ScAsO4 (Cmcm), As on Sc's site
functional: ML-r2SCAN with HSE06 band edges
remark: further charges may be stable
(-/0) level relative to the valence band maximum: 4.45 eV

CsNa2VS4 (I-42m), N on S's site
functional: ML-r2SCAN with HSE06 band edges
remark: further charges may be stable
(-/0) level relative to the valence band maximum: 1.27 eV